Tb5Y11O24 (P1) has an ML-estimated volume per atom that is 14.06 Å³.